Estimated by a model fitted to DFT

ML-estimated r²SCAN+rVV10 gives P6/mmm LaGa2(10-11) on Pmc21 ScAlN2(110) [wurtzite (10-10)] (remark: this method failed a lab check: work of separation) a work of separation per unit area of 1.51 J m-2.
ML-estimated r²SCAN+rVV10 gives orthorhombic Na2PtO2 (010) on orthorhombic Sr2Nb2O7 (010) a work of separation per unit area of 0.81 J m-2.
ML-estimated r²SCAN+rVV10 gives cubic Co2FeAl (110) on orthorhombic ZrGeTe4 (010) (remark: this method failed a lab check: work of separation) a work of separation per unit area of 1.06 J m-2.
ML-estimated r²SCAN+rVV10 predicts that rhombohedral Ga2O3 (10-11) on tetragonal MnF2 (100) has a work of separation per unit area of 0.99 J m-2.
ML-estimated r²SCAN+rVV10 predicts that cubic ThGe (100) on trigonal Sb2Te (0001) has a work of separation per unit area of 0.88 J m-2.
ML-estimated r²SCAN+rVV10 gives cubic TmNiSb (100) on cubic SrS (100) a work of separation per unit area of 1.49 J m-2.
ML-estimated r²SCAN+rVV10 gives tetragonal Gd2BiO2 (001) on tetragonal MgAs4 (100) (remark: this method failed a lab check: work of separation) a work of separation per unit area of 1.89 J m-2.
ML-estimated r²SCAN+rVV10 gives cubic Pt (100) on cubic K2PtCl6 (111) (remark: this method failed a lab check: work of separation) a work of separation per unit area of 0.88 J m-2.
ML-estimated r²SCAN+rVV10 predicts that P6/mmm AlB2(0001) on P63/mmc Hf3Al3C5(0001) has a work of separation per unit area of 3.12 J m-2.
ML-estimated r²SCAN+rVV10 gives orthorhombic CuSe2 (101) on cubic LaTe (100) a work of separation per unit area of 2.16 J m-2.
ML-estimated r²SCAN+rVV10 predicts that orthorhombic ZrSi2 (001) on cubic LaMg3 (100) has a work of separation per unit area of 2.01 J m-2.
ML-estimated r²SCAN+rVV10 gives P21/m MoTe2(001) on P63/mmc Ti2GaC(0001) a work of separation per unit area of 2.35 J m-2.
ML-estimated r²SCAN+rVV10 predicts that monoclinic CaGa4O7 (110) on rhombohedral KLaO2 (10-14) has a work of separation per unit area of 1.67 J m-2.
ML-estimated r²SCAN+rVV10 predicts that Pb (111)/polar orthorhombic hafnia-structured ZrO2 (110) (remark: this method failed a lab check: a work of adhesion's change between two substrates) has an interface separation energy of 0.64 J m-2.
ML-estimated r²SCAN+rVV10 gives hexagonal Ru (10-11) on cubic Rb2S (111) (remark: this method failed a lab check: work of separation) a work of separation per unit area of 0.99 J m-2.
ML-estimated r²SCAN+rVV10 predicts that Fm-3m Al(100) on Pmn21 AgCu2PS4(010) (remark: this method failed a lab check: work of separation) has a work of separation per unit area of 0.77 J m-2.